Calculated results with some random noise added

{"formula": "baddeleyite (ZrO2)", "case": "nearest-neighbor pair of an Y_Zr substitution and a Ge_Zr substitution", "xc": "approximate HSE06", "energy of the -1/-3 transition above the valence band top [eV]": 3.72}
{"formula": "monoclinic Ga2O3", "case": "complex of Zr on the Ga sublattice and substitutional Zn on the Ga site at nearest-neighbour separation", "xc": "approximate HSE06", "complex binding energy for total charge 0 [eV]": 0.88}
{"formula": "zinc-blende InP", "sg": "F-43m", "case": "Cd occupying one In site paired with Se substituting for P at nearest-neighbour distance", "xc": "approximate HSE06", "reaction energy gain for Cd_In(-1) + Se_P(+1) → Cd_In–Se_P(0) [eV]": 0.52}
{"formula": "HfO2", "sg": "Pca21", "case": "substitutional lanthanum on the hafnium sublattice next to lanthanum replacing a hafnium atom", "xc": "approximate HSE06", "remark": "the host may rearrange around La_Hf–La_Hf(+2); the host may rearrange around La_Hf–La_Hf(+1)", "transition level below conduction band (+2/+1) [eV]": 6.22}
{"formula": "zinc-blende GaAs", "sg": "F-43m", "case": "interstitial Li beside a N_As substitution", "xc": "approximate HSE06", "remark": "the host may rearrange around N_As–Li_i(-1)", "binding energy (positive if they attract) (N_As(0) + Li_i(+1) + 2 e⁻ → N_As–Li_i(-1)) [eV]": 0.18}
{"formula": "4H-SiC", "case": "O interstitial as a nearest neighbour of substitutional Ga on the Si site", "xc": "approximate HSE06", "binding energy (positive if they attract) (Ga_Si(-1) + O_i(0) → Ga_Si–O_i(-1)) [eV]": -0.02}
{"formula": "HfZrO4", "sg": "Pc", "case": "one La atom in place of a host Hf atom as a nearest neighbour of a single Al atom replacing Zr, an ordered alloy", "xc": "approximate HSE06", "remark": "the host may rearrange around Al_Zr–La_Hf(+1); the host may rearrange around Al_Zr–La_Hf(0)", "ε(+1/0) measured down from the conduction band edge [eV]": 5.17}
{"formula": "silicon", "case": "Pt_Si-H_i complex", "xc": "approximate HSE06", "binding energy (attraction positive) for Pt_Si(0) + H_i(+1) → Pt_Si–H_i(+1) [eV]": 1.51}
{"formula": "α-quartz SiO2", "case": "P occupying one Si site in the first coordination shell of B at a site normally held by Si", "xc": "approximate HSE06", "remark": "the host may rearrange around B_Si–P_Si(-2)", "pair binding energy for a Fermi level at the conduction band's bottom [eV]": -0.01}
{"formula": "rhombohedral LiTaO3", "case": "Mn atom at an interstitial site with charge +3, unpaired electrons: 4", "xc": "approximate HSE06", "activation energy for migration (within the (0 0 1) plane) [eV]": 1.94}
{"formula": "rutile GeO2", "case": "nearest-neighbour configuration of Si on the Ge sublattice and a single Al atom replacing Ge", "xc": "approximate HSE06", "stabilization energy of the pair in Al_Ge(-1) + Si_Ge(0) → Al_Ge–Si_Ge(-1) [eV]": -0.15}
{"formula": "wurtzite GaN", "case": "1NN complex of an empty Ga lattice site with Fe occupying one Ga site", "xc": "approximate HSE06", "fixed-charge binding energy (q = -2) [eV]": 0.29}
{"formula": "Sc2O3", "sg": "Ia-3", "case": "Fe in interstitial configuration with charge +3, bixbyite, unpaired electrons: 5", "xc": "approximate r2SCAN", "migration enthalpy (in all three dimensions) [eV]": 1.65}
{"formula": "sapphire (Al2O3)", "case": "C on Al's site next to N on O's site", "xc": "approximate HSE06", "E_C − ε(-2/-3) [eV]": 0.91}
{"formula": "hexagonal La2O3", "case": "nearest-neighbour configuration of Ge on the La sublattice and F occupying one O site", "xc": "approximate HSE06", "energy of the +2/0 transition above the valence band top [eV]": 3.2}
{"formula": "zinc-blende ZnTe", "case": "P on Te's site next to P on Te's site", "xc": "approximate HSE06", "stabilization energy of the pair in P_Te(-1) + P_Te(-1) → P_Te–P_Te(-2) [eV]": -0.26}
{"formula": "hafnon (HfSiO4)", "case": "single F atom replacing O in the first coordination shell of a single Ti atom replacing Hf", "xc": "approximate HSE06", "transition level above valence band (+1/0) [eV]": 3.1}
{"formula": "NiSi2", "sg": "Fm-3m", "case": "substitutional Ga on the Ni sublattice diffusing with a Ni vacancy, fluorite-type", "xc": "approximate r2SCAN", "remark": "In r2SCAN the search met a form with two or more host atoms on other elements' sites, 3.3 eV under the path's top; The r2SCAN search in 96 sites also met a path whose top is at only about 3.0 eV", "migration barrier (in all three dimensions) [eV]": 3.16}
{"formula": "zinc-blende GaSb", "case": "diffusing In interstitials in the +1 charge state", "xc": "approximate r2SCAN", "migration barrier (in all three dimensions) [eV]": 0.96}
{"formula": "CuAu-I ordered InGaAs2", "sg": "P-4m2", "case": "Be on Ga's site next to Zn on Ga's site, an ordered alloy", "xc": "approximate HSE06", "binding energy of the pair in charge state -2 [eV]": -0.51}
{"formula": "beta-Si3N4", "case": "Mg_Si substitutional defect as a nearest neighbour of an extra O atom between lattice sites", "xc": "approximate HSE06", "remark": "Mg_Si–O_i can rearrange into a lower defect", "defect-pair binding energy for Mg_Si(-1) + O_i(0) → Mg_Si–O_i(-1) [eV]": 0.75}
{"formula": "ZnS", "case": "In interstitial in the +1 charge state, zinc-blende", "xc": "approximate r2SCAN", "long-range migration barrier (in all three dimensions) [eV]": 0.34}
{"formula": "wurtzite AlN", "case": "nearest-neighbor pair of Si in place of one Al atom and a Mg atom occupying an Al site", "xc": "approximate HSE06", "+1/0 charge-state transition energy above the VBM [eV]": 0.33}
{"formula": "InGaZnO4", "sg": "P2/m", "case": "complex of aluminum substituting for zinc and an oxygen atom at an interstitial site, an ordered alloy", "xc": "approximate HSE06", "thermodynamic +1/-1 level above the valence band [eV]": 1.95}
{"formula": "cubic BN", "case": "diffusing Al interstitials carrying total charge +1", "xc": "approximate HSE06", "remark": "At the highest saddle the closed shell isn't the lowest electronic state", "migration barrier (in all three dimensions) [eV]": 4.61}
{"formula": "SiGe, ordered as zinc blende (the real alloy is random)", "case": "Ga-on-Si substitution next to a single H interstitial", "xc": "approximate HSE06", "ε(0/-2) above the valence band maximum [eV]": 1.14}
{"formula": "CaF2", "sg": "Fm-3m", "case": "single O atom replacing F with a single O atom replacing F as its nearest neighbour", "xc": "approximate HSE06", "binding energy with pair and constituents neutral [eV]": 1.34}
{"formula": "zinc-blende GaP", "case": "Zn occupying one Ga site next to Mg substituting for Ga", "xc": "approximate HSE06", "binding energy in the neutral charge state [eV]": -0.48}
{"formula": "rock-salt MgO", "case": "O vacancy", "xc": "approximate HSE06", "depth of the +1/0 level below the CBM [eV]": 2.91}
{"formula": "zinc-blende CdTe", "case": "Cd vacancy beside an As_Te substitution", "xc": "approximate HSE06", "remark": "As_Te–v_Cd(+3) can rearrange into a lower defect; As_Te–v_Cd(+2) can rearrange into a lower defect; As_Te–v_Cd can rearrange into a lower defect", "transition level above valence band (+3/+2) [eV]": 0.16}
{"formula": "2H-MoS2", "case": "P atom occupying a S site beside a P atom occupying a S site", "xc": "approximate HSE06", "remark": "P_S–P_S(0) has its parts in two layers", "binding energy for all-neutral constituents [eV]": 0.66}